Calculated results with some random noise added

{"compound": "β-silicon carbide", "system": "P–O defect pair (P_Si–O_C)", "method": "approximate DFT-HSE06", "binding energy Eb (positive = bound) for (O_C–P_Si)³⁺ formed from O_C²⁺ + P_Si⁺ [eV]": -1.7}
{"compound": "monoclinic HfO2", "space_group": "P21/c", "system": "In on Hf's site next to Sc on Hf's site", "method": "approximate DFT-HSE06", "binding energy Eb (positive = bound) for Fermi energy at the conduction band edge [eV]": -0.38}
{"compound": "α-Al2O3", "space_group": "R-3c", "system": "F on O's site next to Zr on Al's site", "method": "approximate DFT-HSE06", "(2+/+) charge transition level above the VBM [eV]": 5.46}
{"compound": "wurtzite gallium nitride", "system": "S–Mn defect pair (S_N–Mn_Ga)", "method": "approximate DFT-HSE06", "binding energy Eb (positive = bound) for Fermi energy at mid-gap [eV]": 0.23}
{"compound": "zinc-blende gallium arsenide", "system": "S–Be defect pair (S_As–Be_Ga)", "method": "approximate DFT-HSE06", "binding energy Eb (positive = bound) for Fermi energy at the conduction band edge [eV]": 0.16}